Learned estimates of DFT results (not calculations)

- a-Hg–P–N (67 at.% Hg, 26 at.% P and 7 at.% N, ρ = 2.720 g/cm³): ML-r²SCAN+rVV10 (remark: a learned potential made the glass) modulus of elasticity 68 GPa
- amorphous N62Si38 at 2.686 g/cm³: ML-r²SCAN+rVV10 (remark: a learned potential made the glass) modulus of elasticity 217 GPa